Properties predicted by machine learning for possibly hypothetical materials (not first-principles results)

BaBi$_{2}$ZrO$_{6}$ (R3, no. 146) by ML-r2SCAN shifted to the HSE06 gap + SOC => threshold energy for direct absorption of 10 per micrometer 3.61 eV